Within ML-r2SCAN+rVV10, a BaZnO<sub>2</sub>(10-10) (P3<sub>1</sub>21)/GaP(100) (F-43m) junction, coincidence cell 2 (remark: this method failed a lab check) is found to have an interface separation energy of 1.84 J/m2.
a CaAgP(10-10) (P-62m)/SnSe<sub>2</sub>(0001) (P-3m1) junction was studied in ML-r2SCAN+rVV10 (remark: this method failed a lab check), where its interface separation energy equals 1.03 J/m2.
a LaZn<sub>5</sub>(10-10) (P6/mmm)/BaSnO<sub>3</sub>(110) (Pm-3m) junction was studied in ML-r2SCAN+rVV10 (remark: this method failed a lab check), where its interface separation energy equals 2.56 J/m2.
a Cu<sub>2</sub>SnTe<sub>3</sub>(010) (Imm2)/FeAs<sub>2</sub>(101) (Pnnm) junction was studied in ML-r2SCAN+rVV10 (remark: this method failed a lab check), where its interface separation energy equals 1.11 J/m2.
a TaB(111) (Cmcm)/PdTe(10-10) (P6<sub>3</sub>/mmc) junction was studied in ML-r2SCAN+rVV10 (remark: this method failed a lab check), where its interface separation energy equals 2.23 J/m2.
Within ML-r2SCAN+rVV10, a ZrRu(100) (Pm-3m)/AlN(10-10) (P6<sub>3</sub>mc) junction (remark: this method failed a lab check) is found to have an interface separation energy of 2.77 J/m2.
Within ML-r2SCAN+rVV10, a Ba<sub>3</sub>SnO(110) (Pm-3m)/Nb<sub>2</sub>O<sub>5</sub>(100) (C2/c) junction (remark: this method failed a lab check) is found to have an interface separation energy of 1.23 J/m2.
a MnBi(10-10) (P6<sub>3</sub>/mmc)/AlGaN<sub>2</sub>(100) (Pmc2<sub>1</sub>) [wurtzite (11-20)] junction was studied in ML-r2SCAN+rVV10 (remark: this method failed a lab check), where its interface separation energy equals 1.00 J/m2.
Fm-3m CdF2(111) on Cm B4C(010) was studied in ML-r2SCAN+rVV10 (remark: this method failed a lab check), where its interface separation energy equals 2.08 J/m2.
Within ML-r2SCAN+rVV10, R-3m Bi2Te2Se(0001) on I41/a SrAu2O4(112) (remark: this method failed a lab check) is found to have an interface separation energy of 1.03 J/m2.
a K<sub>2</sub>PtS<sub>2</sub>(011) (Immm)/CuAlTe<sub>2</sub>(110) (I-42d) junction was studied in ML-r2SCAN+rVV10 (remark: this method failed a lab check), where its interface separation energy equals 0.37 J/m2.
an As<sub>2</sub>Se<sub>3</sub>(010) (P2<sub>1</sub>/c)/YRh<sub>2</sub>(110) (Fd-3m) junction was studied in ML-r2SCAN+rVV10 (remark: this method failed a lab check), where its interface separation energy equals 2.60 J/m2.